Wherever a method is named below, the value is a machine-learned estimate of what it would give, not a calculation or measurement. Some random noise has been added.

ML-r2SCAN predicts the film-substrate work of separation (including relaxation, with the impurity remaining on the surface where it is more stable) for a film of W(110) on TiSi-ended Ti5Si3(10-11) (Mn5Si3 structure) with 9.0 atoms of B per square nanometre at the interface (remark: not checked against measurements) to be about 4.4 J/m2.
ML-r2SCAN | Re-ended rhenium diboride-type ReB2(0001) covered first with S at a dose of 3.9e14 cm^-2 and then with Au(111) (remark: not checked against measurements) | relaxed interfacial work of separation | 0.87 J/m²
Estimated relaxed work of separation for Pt(001) on lithium niobate-type LiNbO3(11-20) with Cl at an areal density of 6.1 nm^-2 where the two meet (remark: not checked against measurements) (ML-r2SCAN): about 0.0 J/m².
Next is Cu(001)/TiN(001) (rock salt structure) with 2.5 atoms of Cr per square nanometre between film and substrate (remark: this method has passed no lab check, and failed one on pairs that react), where ML-r2SCAN+rVV10 puts the relaxed separation energy per unit area at about 2.1 J/m².
[ML-r2SCAN+rVV10] The impurity-modified work of separation for Cu(001) on VN(110) (rock salt structure) with S at an areal density of 10.6 nm^-2 between them (remark: this method has passed no lab check, and failed one on pairs that react) is 2.2 J/m².
Q: What is the ML-r2SCAN relaxed work of separation (cost per unit area of detaching the film, with the impurity on the more favourable face) for the Ni(111)/rutile-type TiO2(101) junction incorporating 6.7e14 C atoms per square centimetre (remark: not checked against measurements)? A: 0.6 J/m2.
When C49-type TiSi2(001) covered first with a sheet density of 3.2e14 Zr atoms per cm² and then with Al(001) (remark: this method has passed no lab check, and failed one on pairs that react) is treated with ML-r2SCAN+rVV10, the interfacial work of separation (both surfaces relaxed, impurity retained by the one that binds it more strongly) is about 2.7 J/m2.
